Q: What does ML-r2SCAN give for rhombohedral LaYTe2Ni8 (R3m, No. 160)?
A: The resistivity times mean free path is 23.2 ×10⁻¹⁶ Ω m².

Task: estimate the ML-r2SCAN result for orthorhombic YScIr (Pnma, No. 62).
Answer: resistivity times mean free path 21.8 ×10⁻¹⁶ Ω m²

Q: What does ML-r2SCAN give for hexagonal BaHfAg4 (P6/mmm, No. 191)?
A: The resistivity times mean free path is 18.2 ×10⁻¹⁶ Ω m².

Q: What does ML-r2SCAN give for hexagonal Y6Cu2Ga (P-62m, No. 189)?
A: The resistivity times mean free path is 28.4 ×10⁻¹⁶ Ω m².

Q: What does ML-r2SCAN give for Y5PtCu2 (Pbam)?
A: The resistivity times mean free path is 25.1 ×10⁻¹⁶ Ω m².

Task: estimate the ML-r2SCAN result for tetragonal Sr2Zn5Al3 (P-4m2, No. 115).
Answer: resistivity times mean free path 13.5 ×10⁻¹⁶ Ω m²

Task: estimate the ML-r2SCAN result for TiFe4Zn3 (Pmma).
Answer: resistivity times mean free path 16.6 ×10⁻¹⁶ Ω m²

Task: estimate the ML-r2SCAN result for tetragonal Cd4Ag15Bi4Pt5 (P4/mmm, No. 123).
Answer: resistivity times mean free path 18.0 ×10⁻¹⁶ Ω m²